Crystal	Space group	Case	Functional	Remark	Result
monoclinic CaF6MgNa2	#14	-	ML-r²SCAN+U	-	maximum ωLO(Γ) 553 1/cm
monoclinic Pb2S4V	#14	-	ML-r²SCAN+U	-	CB1–CB2 separation within the CBM spin channel 0.00 eV
orthorhombic CuMg2O14PdV4	#25	-	ML-r2SCAN meta-GGA	-	stiffness coefficient c13 63 GPa
Sr2MgAs2	Cmc21	Sc on Mg's site, in the growth that favours it most	ML-r²SCAN+rVV10 with HSE06 band edges	further charges may be stable	defect formation energy at the valence band maximum (q = +1) -0.63 eV
K2NaScBr6	P-1	-	ML-r²SCAN+rVV10	-	volume per atom 30.9 A^3/atom
monoclinic Ag3Al3CrMg2S14Y3	#3	-	ML-r2SCAN meta-GGA	-	separation of the two highest valence bands in the VBM spin channel 0.018 eV
TiW3N4	Pm-3m	-	ML-r2SCAN meta-GGA	-	predicted electronic band gap Eg with SOC included 0.00 eV
rhombohedral AsKO3	#148	-	ML-r2SCAN meta-GGA	-	predicted Eg^dir (with SOC) 4.30 eV
tetragonal BIrO10SrV2	#99	-	ML-r2SCAN meta-GGA	-	speed of sound (longitudinal) 5.38 km s⁻¹
GaPtSi6	C2/m	-	ML-r²SCAN+rVV10	-	net magnetization 0.000 μB/atom
monoclinic SeTl	#12	substitutional arsenic on the selenium site (AsSe), at the allowed chemical potentials that minimize its formation energy	ML-r²SCAN+rVV10 with HSE06 band edges	further charges may be stable	defect formation energy at the valence band maximum (q = +1) 0.80 eV
Si3ZrO6	R-3	-	ML-r²SCAN + spin-orbit coupling	-	r2SCAN+SOC band gap 2.63 eV
Cs3Ce3NpSe8	R-3m	-	ML-r²SCAN+rVV10	-	calculated density 5.17 g/cm^3
rhombohedral Nb7W6	#166	-	ML-r2SCAN meta-GGA	-	figure of merit ρ0λ 15.3 ×10⁻¹⁶ Ω m²
monoclinic MnSc4Zn	#12	-	ML-r2SCAN meta-GGA	-	speed of sound (longitudinal) 5.18 km s⁻¹
tetragonal Al2Rh3Ta	#123	-	ML-r2SCAN meta-GGA	-	smallest principal plasma frequency 5.24 eV
SrAg2In5	Immm	-	ML-r2SCAN meta-GGA	-	interband part of Im ε(ω) at a photon energy of 0.5 eV 63
Ca5Y6In3Ag2Au8	Fm-3m	-	ML-r2SCAN meta-GGA	-	interband part of Im ε(ω) at a photon energy of 3 eV 7.59
BaYLiTe2S	Cmcm	-	ML-r²SCAN+rVV10 and r²SCAN	-	highest infrared-active longitudinal optical mode frequency 377 1/cm
orthorhombic CaGaIn4	#63	-	ML-r2SCAN meta-GGA	-	solar-weighted absorptance of an optically thick sample 20.9 %
monoclinic Cl7Cs2ILiSb	#4	-	ML-r²SCAN+rVV10 shifted to the HSE06 gap	-	Abbe value 9.3
trigonal Al13Fe2InTl2	#156	-	ML-r2SCAN meta-GGA	-	CIE L* 83.6
Sc4MgRh5	P4/mmm	-	ML-r2SCAN meta-GGA	-	spectral position of the reflectivity minimum 411 nm
Co5Al	P-31m	-	ML-r2SCAN meta-GGA	-	maximum phonon frequency 359 1/cm
orthorhombic Ca17KLi9Sc9Si18	#25	-	ML-r²SCAN+rVV10	-	cohesive energy (E_coh) 3.86 eV atom⁻¹
monoclinic CoGaNiO7Y	#4	-	ML-r²SCAN+U shifted to the HSE06 gap	-	n∞ 2.64
tetragonal Cu3NaS2	#122	-	ML-r²SCAN+rVV10	-	net magnetization 0.000 μB/atom
monoclinic As3Be3MgRb	#3	-	ML-r²SCAN+rVV10	-	me* along c 0.98 m0
orthorhombic AlGeLa	#63	-	ML-r2SCAN meta-GGA	-	interband part of Im ε(ω) at a photon energy of 0.5 eV 25.6
RbSrZnBr5	C2/c	-	ML-r²SCAN shifted to the HSE06 gap + spin-orbit coupling	-	absorption threshold for vertical transitions at α = 10 μm⁻¹ 5.58 eV
tetragonal CrIn2Ni9	#123	-	ML-r2SCAN meta-GGA	-	unscreened free-carrier plasma energy ħω_p 2.80 eV
monoclinic Ga5La10Rh6	#6	-	ML-r2SCAN meta-GGA	-	CIE L* 77.5